{"compound": "SnPbZnCl6", "space_group": "P312", "method": "ML-r2SCAN+U", "B/G": 3.2}
{"compound": "Ca2SiO4 (dicalcium silicate)", "space_group": "Pc", "method": "ML-DFT-r2SCAN", "frequency of the highest longitudinal optical (LO) mode at the Γ point [cm^-1]": 1023}
{"compound": "Ni2TiBaSb2", "space_group": "I-42d", "system": "at 300 K", "method": "ML-DFT-r2SCAN", "Γ_4ph as a percentage of Γ_total for heat-carrying phonons": 5.3}
{"compound": "BiCaNa", "space_group": "Pnma", "method": "ML-r2SCAN+rVV10", "effective hole mass along the crystallographic c axis [mₑ]": 0.7}